# A fitted model's guesses for known or invented materials

We ran ML-RPBE on the (110) surface of ZrMn2Ni9 [P4/mmm] and found that its DFT-RPBE adsorption energy E_ads of C is 1.38 eV.
We ran ML-DFT-r2SCAN on a-SiO2/(Mg,Y)Ox/a-HfO2 (Mg:Y = 75:25 in the interlayer) (remark: a learned potential made the glass; this method failed a lab check; the HfO2 is largely crystalline) and found that its Vth shift is -0.366 V.
We ran ML-DD-RSH-CAM on fluorine replacing oxygen in Pb2BO3Br [No. 150] (remark: further charges may be stable) and found that its charge-state transition level (+1/0) referenced to the VBM is 4.43 eV.
We ran ML-r2SCAN+rVV10 on amorphous Sn43Zn21Ga18Al18 oxide (remark: a learned potential made the glass) and found that its E is 126 GPa.
We ran ML-r2SCAN with HSE06's shift on glassy TiMgLaOx (Ti:Mg:La = 80:12:8) (remark: a learned potential made the glass; this method failed a lab check) and found that its predicted Tauc gap is 4.12 eV.
When Hf2Sr6Ba4Ge3O20 [No. 2] is calculated with ML-DD-RSH-CAM with spin-orbit coupling, the predicted energy band gap is 6.88 eV.
When AgYN2 [No. 166] is calculated with ML-DFT-HSE06, the high-frequency dielectric constant ε∞ is 7.61.
We ran ML-r2SCAN+U+rVV10 on FeLi2O2 [No. 137] and found that its electron band mass is 0.71 mₑ.
When Ca2BaSe3 [No. 2] is calculated with ML-r2SCAN+rVV10, the electron band mass is 0.46 mₑ.
When Al alloyed with Ir (T = 700 K) is calculated with ML-DFT-r2SCAN, the grain boundary segregation free energy is -0.62 eV.
We ran ML-r2SCAN+U and HSE06 on CrLaO4Cl [No. 14] and found that its high-frequency dielectric constant ε∞ is 3.70.
When InSe monolayer on a W(110) electrode is calculated with ML-r2SCAN+rVV10, the unrelaxed W_sep is 4.24 J m⁻².
We ran ML-DFT-r2SCAN on the B_C + C_B antisite pair in CsBC4N4 [No. 88] (charge: 0) and found that its antisite pair formation energy (nearby sites) is 2.50 eV.
When glassy As–Se–S (23 at.% As, 44 at.% Se and 33 at.% S) is calculated with an ML model of a learned potential, the mass density is 3.51 g cm⁻³.
We ran ML-DFT-r2SCAN on Ga and Ta on each other's sites in Sr2GaTaO6 [C2/m] (charge: 0) and found that its antisite pair formation energy (nearby sites) is 0.85 eV.
When Rh3VNb3Li2F30 [No. 5] is calculated with ML-DFT-HSE06, the predicted energy band gap is 2.64 eV.
When IrCo3 [No. 65] is calculated with ML-DFT-r2SCAN, the compression modulus is 232 GPa.
We ran ML-r2SCAN with HSE06 band edges on PtPb4 on GaN(000-1) (remark: this method failed a lab check) and found that its electron barrier height is 2.05 eV.
We ran ML-r2SCAN+rVV10 on glassy HfAlTiNbOx (Hf:Al:Ti:Nb = 81:10:6:3) (remark: a learned potential made the glass) and found that its mass density is 8.58 g cm⁻³.
When SnTi4Y2Si3 [No. 164] is calculated with ML-DFT-r2SCAN, the predicted energy band gap is 0.00 eV.
We ran ML-r2SCAN+rVV10 on Os(0001) on Zr-ended ZrB2(0001) (aluminium diboride structure) (remark: this method failed a lab check) and found that its separation work is 5.65 J m⁻².
When Rh2SrO4 [No. 227] is calculated with ML-DFT-HSE06, the ΔEf is -1.44 eV/atom.
When Mo2YbCsO8 [No. 82] is calculated with ML-DFT-r2SCAN, the hole effective mass mh* is 9.6 mₑ.
We ran ML-DFT-r2SCAN on Zn3ZrSb [No. 63] and found that its predicted energy band gap is 0.00 eV.